B4ScAg5 (space group P4/mmm) | ML-DFT-r2SCAN | states at the Fermi level 0.345 per eV per atom
Ba3Bi2O9Sr (space group P-3m1) | ML-r2SCAN shifted to the HSE06 gap | refractive index at 589 nm (across c) 2.33